Machine-learning estimates, not calculations

monoclinic ZrO2, C on Zr's site next to La on Zr's site
functional: surrogate HSE06
association energy for C_Zr(+3) + La_Zr(0) → C_Zr–La_Zr(+3): 1.25 eV

bromellite (BeO), nearest-neighbor pair of titanium substituting for beryllium and silicon in place of one beryllium atom
functional: estimated HSE06
binding energy (positive if they attract) (Si_Be(+2) + Ti_Be(0) → Si_Be–Ti_Be(+2)): 0.27 eV

rutile SnO2 [P42/mnm], Ga on Sn's site next to interstitial Li
functional: ML-HSE06
binding energy (positive if they attract) (between neutral defects): 2.88 eV

monoclinic HfO2 [P21/c], P substituting for Hf paired with an extra, interstitial Co atom
functional: ML-HSE06
energy released by the reaction P_Hf(-1) + Co_i(+1) → P_Hf–Co_i(0): 1.56 eV

4H-SiC, Si_C-V_C complex
functional: ML-estimated HSE06
remark: shallow levels aren't counted
ε(0/-1) above the valence band maximum: 2.55 eV

TiC, interstitially diffusing F, rock-salt
functional: ML-estimated r2SCAN
rate-limiting migration barrier: 2.93 eV

bixbyite In2O3, substitutional B on the In site and Zn on the In sublattice side by side
functional: surrogate HSE06
remark: shallow levels aren't counted
0/-1 charge-state transition energy above the VBM: 1.23 eV

rutile GeO2 [P42/mnm], Zr at a site normally held by Ge in the first coordination shell of the Co interstitial
functional: ML-estimated HSE06
defect-pair binding energy for Zr_Ge(0) + Co_i(+1) → Zr_Ge–Co_i(+1): 0.23 eV

CdTe [F-43m], Re atom at an interstitial site in charge state +1, zinc-blende
functional: ML-r2SCAN
kinetic barrier to long-range diffusion: 0.96 eV

Mo, Te_Mo with a neighbouring V_Mo, bcc
functional: ML-estimated r2SCAN
diffusion barrier: 1.7 eV

silicon, Pt substituting for Si immediately neighbouring one Cu atom in an interstitial position
functional: ML-predicted HSE06
charge-conserving binding energy for Pt_Si(-1) + Cu_i(+1) → Pt_Si–Cu_i(0): 0.85 eV

HfZrO4 [Pc], nearest-neighbor pair of Zn replacing a Hf atom and substitutional S on the O sublattice, an ordered alloy
functional: surrogate HSE06
neutral binding energy: 4.12 eV

ZnSe, I on Se moving with a neighbouring V_Se in charge state +3, zinc-blende
functional: ML-estimated r2SCAN
migration barrier: 1.75 eV

monoclinic Ga2O3, nearest-neighbor pair of titanium at a gallium site and selenium replacing an oxygen atom
functional: ML-HSE06
binding energy associated with Se_O(0) + Ti_Ga(+1) → Se_O–Ti_Ga(+1): -0.17 eV

alpha-quartz SiO2 [P3221], Sn on the Si site next to interstitial Fe
functional: ML-estimated HSE06
binding energy for E_F pinned at the conduction band's bottom: 0.97 eV

zinc-blende InP, complex of As at a P site and Cd on the In site
functional: estimated HSE06
remark: shallow levels aren't counted
transition level above valence band (0/-1): 0.18 eV